Machine-learned estimates follow: all values approximate what the named method would give, and none is a calculation or measurement. Some random noise has been added.

With the ML-estimated HSE06 functional, the incremental binding energy (separate cluster and interstitial minus the combined complex, all neutral) for the complex formed when Na at an interstitial site joins a vacancy whose nearest neighbours include one Si in Ge (Fd-3m) works out to 1.72 eV.
The ML-estimated HSE06 result for the binding energy of the 1NN complex of an extra F atom between lattice sites with a single Pd atom replacing Si in silicon (remark: all defects neutral) is 1.5 eV.
For the interstitial detachment energy (cost of moving the added interstitial far from the cluster, all species neutral) for interstitial Zr bound to a vacancy whose nearest neighbours include three Sn in Ge, the ML-estimated HSE06 value is about 2.1 eV.
Density functional theory with ML-estimated HSE06 puts the capture energy (drop in energy on adding one neutral interstitial to the neutral cluster) for Pt at an interstitial site bound to the dopant-decorated vacancy MgV in germanium at 2.9 eV.
The table lists the ML-estimated HSE06 sequential binding energy (energy with which the preformed neutral cluster holds one further neutral interstitial) for the dopant-decorated vacancy As4V in germanium after capturing Ti at an interstitial site as 1.86 eV.
Modelling a cluster of one P and three Mg substituted next to a vacancy in germanium with ML-estimated HSE06, one finds that the total binding energy (neutral cluster relative to all its separate neutral parts, positive if bound) is about 4.4 eV.
In the ML-estimated HSE06 description of a single Pd interstitial next to one Au atom in an interstitial position in germanium, the neutral complex binding energy is 1.02 eV.
In the case of the complex formed when a single Fe interstitial joins the dopant-decorated vacancy N3V in Ge (Fd-3m) (remark: all defects neutral), the interstitial trapping energy from ML-estimated HSE06 is about 1.6 eV.
Note that the ML-estimated HSE06 capture energy (drop in energy on adding one neutral interstitial to the neutral cluster) for the complex formed when an extra Al atom between lattice sites joins a monovacancy with two N substituted in its first shell in silicon is 4.1 eV.
Applied to an interstitial N atom added to a vacant site bordered by two Al in substitutional positions in germanium (remark: all defects neutral), ML-estimated HSE06 gives the interstitial trapping energy as 4.34 eV.
ML-estimated HSE06 predicts the binding energy (energy released when two neutral defects form a neutral pair) for a substitutional F atom adjacent to an extra Cr atom between lattice sites in Ge to be about 2.4 eV.
ML-estimated HSE06 predicts the binding energy (cost of moving the two defects far apart, all species neutral) for Ge containing an extra Ni atom between lattice sites and the Cu_Ge substitutional defect as nearest neighbours to be 1.5 eV.
Within ML-estimated HSE06, the neutral binding energy (referenced to the two isolated neutral defects, positive if pairing is favoured) for Sc occupying one Si site and Au on the Si sublattice in adjacent positions in the SiGe, ordered as zinc blende (the real alloy is random) lattice comes to 0.49 eV.
Evaluating the neutral binding energy (referenced to the two isolated neutral defects, positive if pairing is favoured) for the nearest-neighbour configuration of one Br atom in place of a host Si atom and one Zr atom in place of a host Si atom in Si (Fd-3m) with ML-estimated HSE06 gives about 1.99 eV.
For a defect pair in Si (Fd-3m) with P substituting for Si next to Mg at a site normally held by Si (remark: all defects neutral), the defect-pair binding energy expected from ML-estimated HSE06 is 2.07 eV.
